Estimates, from a fitted model

ML-estimated band gap [eV]
NaTa2PO8 4.35
CsGa0.3La0.7Se2 2.77
Zn0.34Mn0.66Ga2Se4 2.46
Cs0.08Tl1.92TeBr6 2.08
NaBr0.9F0.1 6.92
Na8Fe4SiS6O28 3.35
Ca2H3I 3.21
Ca2ZnB2O6 5.40
PbMo0.08W0.92O4 3.88
Mg2Ga5Cl15 5.24
Sn0.02Bi1.98Te2Se (R-3m) 0.29
AlSb0.98N0.02 1.42
BiTiTaO6 3.18
Hg6Ti6O24H12 3.49
RbNi0.92Co0.08Cl3 3.19
Rb3CrO4F 3.18